Estimates for ideal, clean interfaces

Formula & Theory & Remark & Result \\
\hline
C (110) (Fd$\bar{3}$m)/K$_2$Se$_3$ (100) (Cmc2$_1$) junction & estimated r2SCAN+rVV10 & - & work per unit area to separate the interface into two free surfaces 1.35 J m⁻² \\
ScB$_2$ (11$\bar{2}$0) (P6/mmm)/Co$_2$FeAl (111) (Fm$\bar{3}$m) junction & estimated r2SCAN+rVV10 & - & work per unit area to separate the interface into two free surfaces 4.12 J m⁻² \\
HoRh (100) (Pm$\bar{3}$m)/InBi (001) (P4/nmm) junction & estimated r2SCAN+rVV10 & - & work per unit area to separate the interface into two free surfaces 2.38 J m⁻² \\
NaAlF$_4$ (010) (Cmcm)/K$_2$PtS$_2$ (001) (Immm) junction & estimated r2SCAN+rVV10 & - & work per unit area to separate the interface into two free surfaces 0.36 J m⁻² \\
InGaN$_2$ (110) (Pmc2$_1$) [wurtzite (10-10)]/Ca$_2$SnO$_4$ (010) (Pbam) junction & estimated r2SCAN+rVV10 & - & work per unit area to separate the interface into two free surfaces 1.56 J m⁻² \\
Ni$_3$S$_2$ (21$\bar{3}$1) (R32)/TiAlN$_2$ (001) (P4/mmm) [rock salt (100)] junction & estimated r2SCAN+rVV10 & - & work per unit area to separate the interface into two free surfaces 1.72 J m⁻² \\
Nb$_5$Se$_4$ (100) (I4/m)/MgCN$_2$ (01$\bar{1}$2) (R$\bar{3}$m) junction & estimated r2SCAN+rVV10 & this method failed a lab check: work of separation & work per unit area to separate the interface into two free surfaces 0.18 J m⁻² \\
P-31m Ta2N(10-10) on Pnma Pd3B(010) & estimated r2SCAN+rVV10 & - & work per unit area to separate the interface into two free surfaces 4.05 J m⁻² \\
YSi$_2$ (10$\bar{1}$1) (P6/mmm)/TbHg (110) (Pm$\bar{3}$m) junction & estimated r2SCAN+rVV10 & - & work per unit area to separate the interface into two free surfaces 1.88 J m⁻² \\
Ce (001) on a Ni$_2$Si (210) substrate & estimated r2SCAN+rVV10 & this method has passed no lab check, and failed one on pairs that react & reversible work per unit area to separate the interface into two free surfaces 3.23 J m⁻² \\
Ti$_3$Ge (101) (I$\bar{4}$)/Zr$_3$AlN (001) (Cmcm) junction & estimated r2SCAN+rVV10 & - & work per unit area to separate the interface into two free surfaces 3.58 J m⁻² \\
Al (001) on a baddeleyite-type HfO$_2$ (001) substrate & estimated r2SCAN+rVV10 & this method failed a lab check: a work of adhesion's change between two substrates & reversible work per unit area to separate the interface into two free surfaces 1.28 J m⁻² \\
P4/mbm Hf3Si2(111) on P4/mmm MnIr(112) & estimated r2SCAN+rVV10 & - & work per unit area to separate the interface into two free surfaces 4.02 J m⁻² \\
CuAl$_2$ (101) (I4/mcm)/HfC (100) (Fm$\bar{3}$m) junction & estimated r2SCAN+rVV10 & - & work per unit area to separate the interface into two free surfaces 2.44 J m⁻² \\
Fm-3m ZrN(100) on Fd-3m LuRh2(100) & estimated r2SCAN+rVV10 & - & work per unit area to separate the interface into two free surfaces 2.92 J m⁻² \\
P63/mmc Ti(10-10) on P4/mmm NbIr(101) & estimated r2SCAN+rVV10 & - & work per unit area to separate the interface into two free surfaces 4.72 J m⁻² \\
Fe$_3$Si (110) (Fm$\bar{3}$m)/MoN (10$\bar{1}$1) (P6$_3$mc) junction & estimated r2SCAN+rVV10 & - & work per unit area to separate the interface into two free surfaces 3.61 J m⁻² \\
PtSe$_2$ (0001) (P$\bar{3}$m1)/TiSi$_2$ (010) (Fddd) junction & estimated r2SCAN+rVV10 & - & work per unit area to separate the interface into two free surfaces 0.87 J m⁻² \\
LiO (10$\bar{1}$2) (P6$_3$/mmc)/HoNiSb (110) (F$\bar{4}$3m) junction & estimated r2SCAN+rVV10 & - & work per unit area to separate the interface into two free surfaces 3.31 J m⁻² \\
CoSi (110) (P2$_1$3)/AlN (10$\bar{1}$0) (P6$_3$mc) junction & estimated r2SCAN+rVV10 & this method failed a lab check: work of separation & work per unit area to separate the interface into two free surfaces 1.82 J m⁻² \\
I4/mcm Mo5Si3(101) on Im-3 IrAs3(110) & estimated r2SCAN+rVV10 & this method failed a lab check: work of separation & work per unit area to separate the interface into two free surfaces 3.39 J m⁻² \\
RuAl (110) on a Sc-terminated ScB$_2$ (11$\bar{2}$1) substrate & estimated r2SCAN+rVV10 & this method has passed no lab check, and failed one on pairs that react & reversible work per unit area to separate the interface into two free surfaces 2.79 J m⁻² \\
P-3m1 Ta2C(01-11) on C2 Ni5Ge3(110) & estimated r2SCAN+rVV10 & - & work per unit area to separate the interface into two free surfaces 3.57 J m⁻² \\
Tl (0001) on a BaO-terminated BaSnO$_3$ (001) substrate & estimated r2SCAN+rVV10 & this method failed a lab check: a work of adhesion's change between two substrates & reversible work per unit area to separate the interface into two free surfaces 0.59 J m⁻² \\
ErMg (111) (Pm$\bar{3}$m)/MgF$_2$ (101) (P4$_2$/mnm) junction & estimated r2SCAN+rVV10 & this method failed a lab check: work of separation & work per unit area to separate the interface into two free surfaces 1.18 J m⁻² \\
Pt$_2$Ge (11$\bar{2}$1) (P$\bar{6}$2m)/W (110) (Im$\bar{3}$m) junction & estimated r2SCAN+rVV10 & - & work per unit area to separate the interface into two free surfaces 4.43 J m⁻² \\
HfN (100) (Fm$\bar{3}$m)/PbSe (100) (Fm$\bar{3}$m) junction & estimated r2SCAN+rVV10 & this method failed a lab check: work of separation & work per unit area to separate the interface into two free surfaces 1.62 J m⁻² \\
SiTe$_2$ (0001) (P$\bar{3}$m1)/BAs (111)A (F$\bar{4}$3m) junction & estimated r2SCAN+rVV10 & this method failed a lab check: work of separation & work per unit area to separate the interface into two free surfaces 1.19 J m⁻² \\
P63/mmc La(0001) on Fm-3m Rb2O(100) & estimated r2SCAN+rVV10 & this method failed a lab check: work of separation & work per unit area to separate the interface into two free surfaces 0.32 J m⁻² \\
ErSb (100) (Fm$\bar{3}$m)/Hf$_3$AlN (010) (Cmcm) junction & estimated r2SCAN+rVV10 & - & work per unit area to separate the interface into two free surfaces 2.34 J m⁻² \\
Ti$_3$B$_4$ (001) (Immm)/Si (110) (Fd$\bar{3}$m) junction & estimated r2SCAN+rVV10 & this method failed a lab check: work of separation & work per unit area to separate the interface into two free surfaces 3.26 J m⁻² \\
Pt$_2$Si (101) (I4/mmm)/Y$_5$Si$_3$ (10$\bar{1}$0) (P6$_3$/mcm) junction & estimated r2SCAN+rVV10 & - & work per unit area to separate the interface into two free surfaces 3.32 J m⁻² \\